Estimates for ideal, clean interfaces

Task: estimate the ML-estimated r2SCAN+rVV10 result for PtSn (101̄1) grown on NdCd (110).
Answer: work of separation 2.83 J/m²

Task: estimate the ML-estimated r2SCAN+rVV10 result for Fd-3m Bi2Ir2O7(110) on Pm-3m Ni3Ge(110).
Answer: work of separation 3.32 J/m²

Q: What does ML-estimated r2SCAN+rVV10 give for Cmcm Fe3Al2Si4(010) on I41/a SrMoO4(101) (remark: this method failed a lab check: work of separation)?
A: The work of separation is 1.08 J/m².

Q: What does ML-estimated r2SCAN+rVV10 give for P-6m2 NbN(10-11) on Fd-3m HfW2(100)?
A: The work of separation is 4.39 J/m².

Task: estimate the ML-estimated r2SCAN+rVV10 result for Fe₃Si (111) grown on Cu (110).
Answer: work of separation 3.8 J/m²

Task: estimate the ML-estimated r2SCAN+rVV10 result for Cu₂CdSnTe₄ (101) grown on Ba₂PbO₄ (110).
Answer: work of separation 1.18 J/m²

Q: What does ML-estimated r2SCAN+rVV10 give for Pd₂B (101) grown on Au (111)?
A: The work of separation is 2.59 J/m².

Task: estimate the ML-estimated r2SCAN+rVV10 result for Pb (111) on rutile-type MgF₂ (100) (remark: this method failed a lab check: a work of adhesion's change between two substrates).
Answer: work of separation 0.29 J/m²

Q: What does ML-estimated r2SCAN+rVV10 give for Pm-3m TiIr3(110) on Pnma GdScO3(110) (remark: this method failed a lab check: work of separation)?
A: The work of separation is 2.13 J/m².

Q: What does ML-estimated r2SCAN+rVV10 give for In (110) grown on Cu (110)?
A: The work of separation is 2.22 J/m².

Q: What does ML-estimated r2SCAN+rVV10 give for Nb₂Se₃ (101̄) grown on β-W (110)?
A: The work of separation is 2.2 J/m².

Q: What does ML-estimated r2SCAN+rVV10 give for GdAlO₃ (110) grown on GaS (0001)?
A: The work of separation is 0.43 J/m².